Values estimated by a neural network for materials that may not exist.

With ML-r2SCAN+U shifted to the HSE06 gap, we obtain for RbZrNiF7 in Cmcm, #63 a Abbe number of 75. With ML-r2SCAN, we obtain for NbRhB3 in Cmcm, #63 a states at Fermi level of 0.249 per eV per atom. Calculations on GaNbGeO6 in P42nm, #102 with ML-r2SCAN+U yield a vibrational free energy (298 K) of 53 meV/atom. Calculations on WC (11-20) (P-6m2) on Zn2SiO4 (11-20) (R-3) with ML-r2SCAN+rVV10 with HSE06 band edges (remark: this method failed a lab check) yield a hole barrier of 3.49 eV. With ML-r2SCAN+U, we obtain for ThVO3(101) in Cmcm, #63 a tensile surface stress averaged over directions of 1.32 N/m. Calculations on HfTaIn2FeCoO10 in P2, #3 with ML-r2SCAN+U yield a vibrational free energy (298 K) of 36 meV/atom. Calculations on PaPuS4 in P4/mmm, #123 with ML-r2SCAN+rVV10 yield a reflectance (650 nm) of 33.0 %. Calculations on Li5SbSe in I41md, #109 with ML-vdW-DF3-opt2 yield a density of 3.04 g/cm³. Calculations on Os(0001) on LiF(110) (rock salt structure) with ML-r2SCAN+rVV10 (remark: this method failed a lab check) yield a work of adhesion (at most twice the metal's surface energy) of 0.60 J/m². Calculations on InxGa1−xAs (x = 0.8125)/InxGa1−xP (x = 0.9375), strained to InP (001) with ML-HSE06 + SOC yield an estimated second layer's gap of 1.36 eV. Calculations on Ba4YEr3Ag4Te9O3 in Cmcm with ML-r2SCAN+rVV10 yield an electron mass (along c) of 1.11 m_e. With ML-r2SCAN, we obtain for Dy(SeO3)Br in Pnma (remark: 4f levels left out) an estimated gap slope with log volume of 1.95 eV. With ML-r2SCAN, we obtain for BaRaGe10O22 in Pnma a net moment of 0.000 μB per atom. With ML-r2SCAN, we obtain for SrIr2Si3 in Cmcm, #63 a least unscreened plasma energy over polarisations of 2.77 eV. Calculations on Ni3Fe3O8 in Imma, #74 with ML-r2SCAN+U yield a net moment of 0.264 μB per atom. Calculations on Sc4AlN3 in P63/mmc, #194 with ML-r2SCAN yield a universal anisotropy index of 0.0264. Calculations on SrNiGa in P4/nmm, #129 with ML-r2SCAN yield a sunlight absorbed by an opaque piece of 42.5 %. With ML-r2SCAN, we obtain for CeAl2 in Fd-3m, #227 an elastic constant (C12) of 33 GPa. With ML-r2SCAN+rVV10 and r2SCAN, we obtain for Ga2AlAsSe3 in Cm, #8 a largest clamped film e31f of 0.173 C/m². Calculations on Pd(YF4)F in P4/n, #85 with ML-r2SCAN yield an estimated gap slope with log volume of 0.32 eV. With ML-r2SCAN, we obtain for AlZr2Pd2Cu2Ge4 in Pm, #6 a resistivity times mean free path along best axis of 21.8 ×10⁻¹⁶ Ω m². Calculations on La5GaGe2 in I4/mcm, #140 with ML-r2SCAN yield a highest plasma frequency of 1.86 eV. Calculations on Be2B2O5 in Imm2, #44 with ML-r2SCAN yield a Young's modulus of 354 GPa. With ML-HSE06 + SOC, we obtain for Al0.6875Ga0.3125Sb/In0.25Ga0.75Sb on In0.1875Ga0.8125Sb(001) an estimated second layer's gap of 0.346 eV. With ML-r2SCAN, we obtain for Ca2Pa2HgB8O21 in P21/c, #14 an estimated least direct gap of 1.78 eV. With ML-r2SCAN, we obtain for Si19Ir10(001) in I-42m, #121 a tensile surface stress averaged over directions of 0.21 N/m. Calculations on FrRaHgSb in F-43m with ML-r2SCAN yield a distance to the next conduction band of 0.59 eV. With ML-r2SCAN with HSE06 band edges, we obtain for a C-for-Mo substitution in Hg2Mo2TeO9 in P21/c, #14 (remark: further charges may be stable) a transition level below conduction band (0/-1) of 1.85 eV. Calculations on CsK2YBr6 in P21/c, #14 with ML-r2SCAN+U yield a net moment of 0.000 μB per atom. Calculations on interstitial Ga in SrGa2S4 in Fddd, #70 (in the growth regime where the defect forms most readily) with ML-r2SCAN with HSE06 band edges (remark: further charges may be stable) yield a formation energy with Fermi level at valence band top (charge -1) of 5.43 eV. Calculations on Tl3Ta3O10 in I41/amd, #141 (temp. 300 K) with ML-r2SCAN yield a median speed (heat carriers) of 2.04 km/s. With ML-r2SCAN, we obtain for NaTiPt4Zn2 in P4/mmm, #123 a wavelength (dip in reflectance) of 539 nm.